These calculated values have been blurred a little, so none is exact

## zinc-blende GaAs, Ga_As-Mg_Ga complex
approximate HSE06 results
thermodynamic charge transition level (0/-1) from the valence band: 0.6 eV

## c-Si, nearest-neighbor pair of a V_Si vacancy and a vacancy on the silicon site
approximate HSE06 results
remark: at or just beyond a band edge in HSE06
transition level above valence band (+2/+1): -0.36 eV

## diamond, S on C's site next to Si on C's site
approximate HSE06 results
location of ε(0/-1) above the valence band edge: 5.44 eV

## sapphire (Al2O3), C substituting for O paired with Ca replacing an Al atom
approximate HSE06 results
remark: C_O–Ca_Al(-3) has rearranged away from the named sites
transition level above valence band (-2/-3): 4.95 eV

## hexagonal La2O3 in P-3m1, complex of Si on the La site and a H interstitial
approximate HSE06 results
0/-2 level, VBM-referenced: 4.41 eV

## o-HfO2 in Pca21, Ti on Hf's site next to interstitial H
approximate HSE06 results
remark: some electrons of Ti_Hf–H_i(-6) may be the host's own; Ti_Hf–H_i(-6) may not be converged
ε(-3/-6) referenced to the valence band edge: 6.15 eV

## HfSiO4 in I41/amd, Y on the Hf site
approximate HSE06 results
0/-1 level relative to the VBM: 0.52 eV

## wurtzite GaN, N monovacancy immediately neighbouring a single In atom replacing Ga
approximate HSE06 results
thermodynamic charge transition level (+2/+1) from the valence band: -0.07 eV